Crystal, Symmetry, Theory, Result
orthorhombic CsFr2LiBr4, Cmcm, ML-r2SCAN+rVV10 shifted to the HSE06 gap, refractive index at 589 nm 1.69
rhombohedral Cs2Ca(CO3)2, R-3m, ML-r2SCAN shifted to the HSE06 gap, onset of direct absorption at 10 per μm 7.92 eV
monoclinic Sc3Te2S, C2/m, ML-r2SCAN, plasmonic quality −ε1/ε2 at 633 nm 0.07
tetragonal VNiRh2, P4/mmm, ML-r2SCAN, log moment slope with log volume 5.13
orthorhombic Tl2GeCl6, Pnma, ML-r2SCAN+rVV10, distance to the next conduction band 0.14 eV
hexagonal Cu3Ag3Ge6SbPd13Se4, P-62m, ML-r2SCAN+rVV10, reflectance (550 nm) 52.1 %
tetragonal Ac4PdAs, P4/mcc, ML-r2SCAN, states at Fermi level 0.80 per eV per atom
monoclinic C8H4MnSe4, P2/c, ML-r2SCAN+rVV10 shifted to the HSE06 gap, Abbe number 9.7